Estimated by a model fitted to DFT

We ran ML-predicted HSE06 on a complex of an extra, interstitial H atom and a Li_i interstitial in diamond cubic Si and found that its pair binding energy for a Fermi level at the conduction band's bottom is 1.09 eV.
When the P-on-N substitution next to the La_Ga substitutional defect in wurtzite GaN is calculated with estimated HSE06, the complex binding energy, La_Ga(+1) + P_N(0) → La_Ga–P_N(+1) is 0.08 eV.
When the Mn_Si substitutional defect with Mg occupying one Si site as its nearest neighbour in β-Si3N4 is calculated with surrogate HSE06, the Fermi-level-dependent binding energy at the conduction band's bottom is -2.03 eV.
When the nearest-neighbour pair of a vacant Ge site and an extra Be atom between lattice sites in diamond-cubic Ge is calculated with ML-predicted HSE06, the energy lowering upon pairing, v_Ge(-2) + Be_i(+2) → v_Ge–Be_i(0) is 2.32 eV.
We ran surrogate HSE06 on interstitial Li directly beside Si on the O sublattice in bixbyite Y2O3 and found that its binding energy associated with Si_O(+4) + Li_i(+1) → Si_O–Li_i(+5) is -0.66 eV.
We ran ML-estimated HSE06 on the first-neighbour pair formed by the Hf vacancy and the Be-on-Hf substitution in monoclinic HfO2 and found that its pair binding energy (Be_Hf(-2) + v_Hf(-3) → Be_Hf–v_Hf(-5)) is 0.03 eV.
We ran estimated HSE06 on the nearest-neighbour configuration of the Sn-on-Si substitution and the C-on-Ge substitution in SiGe, ordered as zinc blende (the real alloy is random) and found that its binding energy in the neutral charge state is 0.4 eV.
When F in place of one O atom beside substitutional As on the O sublattice in alpha-quartz SiO2 is calculated with surrogate HSE06, the binding energy of the neutral pair is 4.18 eV.
We ran surrogate HSE06 on the Be_Zn-V_O complex in wurtzite ZnO (P63mc) and found that its binding energy of the pair in charge state 0 is -0.2 eV.
We ran surrogate HSE06 on Al substituting for Si paired with a H atom occupying a C site in 4H-SiC and found that its energy lowering upon pairing, Al_Si(0) + H_C(+1) → Al_Si–H_C(+1) is 1.04 eV.
We ran ML-predicted HSE06 on the O vacancy adjacent to the Hf-on-Ga substitution in InGaZnO4 (P2/m) (an ordered alloy) and found that its charge-neutral pair binding energy is -0.3 eV.
We ran surrogate HSE06 on Mn at an interstitial site next to an extra Cu atom between lattice sites in tungstenite (WS2) (P63/mmc) and found that its equilibrium binding energy at the valence band's top is -0.59 eV.
We ran surrogate HSE06 on a Zn_Ge substitution beside Y substituting for Ge in rutile GeO2 (P42/mnm) and found that its Fermi-level-dependent binding energy at the conduction band's bottom is -0.72 eV.
We ran ML-estimated HSE06 on substitutional Li on the Al sublattice beside a Hf atom occupying an Al site in α-Al2O3 (R-3c) and found that its binding energy (Fermi level at mid-gap) is 1.34 eV.
We ran surrogate HSE06 on the Y-on-Ga substitution immediately neighbouring Sn on the Ga sublattice in β-Ga2O3 and found that its binding energy of the neutral pair is -0.03 eV.
We ran ML-estimated HSE06 on the nearest-neighbour configuration of one Al atom in place of a host In atom and substitutional Y on the In site in bixbyite In2O3 and found that its binding energy with pair and constituents neutral is 0.05 eV.
When an extra, interstitial Mn atom beside As at a N site in wurtzite AlN is calculated with ML-HSE06, the reaction energy gain for As_N(0) + Mn_i(+2) → As_N–Mn_i(+2) is 0.63 eV.
We ran ML-estimated HSE06 on a nearest-neighbor pair of a Sr atom occupying a Ga site and a Ca_Ga substitution in zinc-blende GaAs (F-43m) and found that its association energy for Ca_Ga(-1) + Sr_Ga(+1) + h⁺ → Ca_Ga–Sr_Ga(+1) is 0.38 eV.
We ran ML-estimated HSE06 on the first-neighbour pair formed by Li occupying one B site and an extra Co atom between lattice sites in h-BN and found that its binding energy (positive if they attract) (Li_B(0) + Co_i(+2) → Li_B–Co_i(+2)) is 2.6 eV.
When a vacancy on the oxygen site beside substitutional boron on the lanthanum sublattice in hexagonal La2O3 (P-3m1) is calculated with ML-HSE06, the association energy for B_La(-2) + v_O(-2) → B_La–v_O(-4) is 0.83 eV.
We ran ML-estimated HSE06 on the nearest-neighbour pair of the As_C substitutional defect and one Co atom in an interstitial position in cubic diamond (C) and found that its binding energy associated with As_C(+1) + Co_i(-1) → As_C–Co_i(0) is 2.31 eV.
We ran surrogate HSE06 on a tantalum atom occupying an indium site paired with an O_i interstitial in zinc-blende InP and found that its binding energy (positive if they attract) (Ta_In(0) + O_i(0) → Ta_In–O_i(0)) is 0.36 eV.
When Al on Ga's site next to F on P's site in zinc-blende GaP is calculated with ML-predicted HSE06, the charge-conserving binding energy for Al_Ga(0) + F_P(+1) → Al_Ga–F_P(+1) is 0.38 eV.
We ran ML-estimated HSE06 on substitutional iron on the zirconium sublattice next to a vacant zirconium site in HfZrO4 (Pc) (an ordered alloy) and found that its complex binding energy, Fe_Zr(0) + v_Zr(0) → Fe_Zr–v_Zr(0) is 0.51 eV.